# Machine-learning estimates for possibly hypothetical materials (not calculations)

We ran ML-r²SCAN+rVV10 on the (20-1) facet of Cu2InTe2S (space group Cc) and found that its γ_surf is 0.52 J m-2.